Estimates, from a fitted model

ML-estimated formation enthalpy [eV per atom]:
K3AgTe2: -0.97
intermetallic Ti2Sn5: -0.31
Y3HfB12 (yttrium hafnium boride): -0.67
NaH3F4: -2.04
Cl1 N1 O4: -0.07
B4 O13 Rb14 (P2_1/c): -2.06
R-3m Bi0.98Sb0.02: 0.00
H1 I2 Rb1: -0.95
CoInO3 (cobalt indium oxide): -1.56
GdSbH8: -0.10
Pt2MnSb (platinum manganese antimonide): -0.48
I4 Se1 (P31c): 0.03
Br3 Fe3 O13 Ti1: -1.01
Pm2Zn8Cl12O5: -1.95
Li1 O2 P1: -2.33
Ag1 C10 In6 N19 Se1: 0.14
Rb3TaO4: -2.47
Ti0.1Hf0.9H1.5 (titanium hafnium hydride): -0.48
CaO6 (calcium oxide): -0.84
Yb4Zn23Ni6: -0.32
Cl2 H1 Rb1 (R-3m): -1.54
intermetallic ZrMg5: -0.03
intermetallic MgMn: 0.01
intermetallic PrFe3: -0.01